Estimated by a model fitted to DFT

Calculations on rhenium diboride-structured ReB2(11−20) covered by CoAl(110) with ML-r2SCAN+rVV10 (remark: this method has passed no lab check, and failed one on pairs that react) yield an interfacial work of separation of 4.5 J/m^2.

Calculations on a tetragonal PrOCl(001)/hexagonal BeO(11-20) stack with ML-r2SCAN+rVV10 yield an interfacial work of separation of 0.3 J/m^2.